Surrogate-model predictions

Compound; Method; Remark; Work of interfacial separation [J/m^2]
Ta3N5(001) covered by Cr3C2(001); ML-r2SCAN+rVV10; this method failed a lab check: work of separation; 3.36
PbF2(110) covered by HfSiS(001); ML-r2SCAN+rVV10; this method failed a lab check: work of separation; 0.36
HfC(100) covered by PdGe(111); ML-r2SCAN+rVV10; -; 1.9
rhombohedral Al2O3(0001) covered by ErAs(100); ML-r2SCAN+rVV10; this method failed a lab check: work of separation; 1.34